A fitted model's guesses for real and hypothetical materials (not first-principles results):

CuCrHfS4 (space group P2/m), (001) surface by ML-DFT-r2SCAN → γ$_{surf}$ 0.40 J/m²